Estimates, from a fitted model

Columns: ML-estimated phononic thermal conductivity [W m⁻¹ K⁻¹]; ML-estimated bulk modulus [GPa]; ML-estimated Young modulus [gigapascals]
monoclinic Cs₄Ge₄Sn (P2₁/c) | 0.37 15 20.0
Ru₃IrSi | 4.6 290 311
NaEr₂Ag₃Te₅ | 0.59 42 48.2
Ca₇Mn₈As₄P₆ | 4.6 59 101
RhAs₂Te | 6.4 110 131
Nb₀.₉Zr₀.₁Se₂ | 3.6 51 71
CdMo2Te2 | 2.5 40 55
Sb₂Se₄Pt | 1.6 34 40.6